Machine-learning estimates, not calculations

## monoclinic hafnium dioxide, hafnium-lanthanum pair (Hf_i–La_Hf)
surrogate HSE06 results
binding energy (positive if they attract) (La_Hf(-1) + Hf_i(0) → La_Hf–Hf_i(-1)): 0.5 eV